## elemental tin (Sn) in Pmna, (010) surface plane
ML-r2SCAN+rVV10 results
work function: 4.3 eV

## scandium (Sc) in P6/mmm, dilute Ag solute
ML-r²SCAN results
heat of solution from its element: -0.2 eV

## niobium metal (Nb), dilute Ti solute
ML-r²SCAN results
heat of solution from its element: 0.2 eV

## eulytine-type BGO, point defect Te_Bi
ML-DD-RSH-CAM results
remark: further charges may be stable
transition level above valence band (+1/0): 4.1 eV